Output of a DFT surrogate for materials that may not exist (not simulated directly)

NaTmZrSe4 (P2/c) | ML-DD-RSH-CAM (remark: 4f levels left out) | estimated band gap 2.14 eV
ZrTa3Mo2O14 (Pmm2) | ML-HSE06 | estimated band gap 0.70 eV